Output of a DFT surrogate for known or invented materials

Task: estimate the ML-r2SCAN shifted to the HSE06 gap result for Fe2MgSiO6 (C2/c, no. 15).
Answer: Abbe number 21

Q: What does ML-r2SCAN shifted to the HSE06 gap give for KAcS2O8 (P-1, no. 2)?
A: The Abbe number is 79.

Task: estimate the ML-r2SCAN+rVV10 shifted to the HSE06 gap result for Sr5H10N2O6 (P21, no. 4).
Answer: Abbe number 50

Q: What does ML-r2SCAN shifted to the HSE06 gap give for PtZnSr3O6 (R-3c, no. 167)?
A: The Abbe number is 32.

Task: estimate the ML-r2SCAN+U shifted to the HSE06 gap result for Rb2CoF4 (I4/mmm).
Answer: Abbe number 79

Q: What does ML-r2SCAN shifted to the HSE06 gap give for ZrCa2F8 (I-42m, no. 121)?
A: The Abbe number is 90.

Q: What does ML-r2SCAN shifted to the HSE06 gap give for AlGeF5 (Immm, no. 71)?
A: The Abbe number is 38.

Task: estimate the ML-r2SCAN shifted to the HSE06 gap result for Al4YGdI2O16 (P-1, no. 2).
Answer: Abbe number 45

Q: What does ML-r2SCAN+rVV10 shifted to the HSE06 gap give for ordered Cs1.5Na0.5CeS3 (C2/m, no. 12)?
A: The Abbe number is 5.8.

Q: What does ML-r2SCAN shifted to the HSE06 gap give for W2Ta2Rb2O13 (P-1, no. 2)?
A: The Abbe number is 24.

Task: estimate the ML-r2SCAN+U shifted to the HSE06 gap result for NbMgLiO4 (Immm, no. 71).
Answer: Abbe number 31

Q: What does ML-r2SCAN shifted to the HSE06 gap give for ordered SrSe0.5S0.5 (R-3m, no. 166)?
A: The Abbe number is 16.

Q: What does ML-r2SCAN+rVV10 shifted to the HSE06 gap give for Ga2H5C3N3Cl3 (Cmc21, no. 36)?
A: The Abbe number is 36.

Task: estimate the ML-r2SCAN shifted to the HSE06 gap + SOC result for ThNaCsBr6 (P-31c, no. 163).
Answer: Abbe number 33

Task: estimate the ML-r2SCAN+U shifted to the HSE06 gap result for orthorhombic perovskite GaHoO3.
Answer: Abbe number 52

Q: What does ML-r2SCAN+U shifted to the HSE06 gap give for SiBO3 (P21/m)?
A: The Abbe number is 52.

Q: What does ML-r2SCAN+U+rVV10 shifted to the HSE06 gap give for Mn3Lu2F8 (C2/m)?
A: The Abbe number is 27.

Task: estimate the ML-r2SCAN+rVV10 shifted to the HSE06 gap result for P30H39N3O7 (P-1, no. 2).
Answer: Abbe number 15

Task: estimate the ML-r2SCAN shifted to the HSE06 gap result for YWO3F (P21/m, no. 11).
Answer: Abbe number 13

Q: What does ML-r2SCAN shifted to the HSE06 gap give for InMgRbS3 (Cmcm, no. 63)?
A: The Abbe number is 16.

Task: estimate the ML-r2SCAN+rVV10 shifted to the HSE06 gap result for C10H8TiN14 (P-1, no. 2).
Answer: Abbe number 11

Q: What does ML-r2SCAN shifted to the HSE06 gap give for LaSc3(BO3)4 (R32)?
A: The Abbe number is 57.

Q: What does ML-r2SCAN+rVV10 shifted to the HSE06 gap give for Ce9H12O8K (P-1, no. 2)?
A: The Abbe number is 14.

Q: What does ML-r2SCAN+U shifted to the HSE06 gap give for SnMnMgF6 (P312, no. 149)?
A: The Abbe number is 32.